Estimated by a model fitted to DFT

| formula | functional | remark | work of separation [J/m²] |
|---|---|---|---|
| hexagonal MgB2(10-11) grown on cubic PdAs2(110) | estimated r2SCAN+rVV10 | - | 1.88 |
| cubic LuPd(111) grown on tetragonal BaWO4(001) | estimated r2SCAN+rVV10 | this method failed a lab check: work of separation | 1.24 |
| P21/c MoO2(010) on P-62m Pd2Si(0001) | estimated r2SCAN+rVV10 | - | 1.46 |
| cubic PdCu3(111) grown on rhombohedral Pt2Te3(0001) | estimated r2SCAN+rVV10 | - | 1.5 |
| cubic Ag(111) grown on rhombohedral La4Ti3O12(0001) | estimated r2SCAN+rVV10 | this method failed a lab check: work of separation | 0.72 |
| orthorhombic Cu2GeTe3(010) grown on hexagonal LiPd(10-10) | estimated r2SCAN+rVV10 | - | 1.52 |
| cubic Ge(100) grown on cubic Cu3TaSe4(100) | estimated r2SCAN+rVV10 | - | 0.7 |
| rhombohedral Th3N4(0001) grown on cubic AlAs(111)B | estimated r2SCAN+rVV10 | - | 1.55 |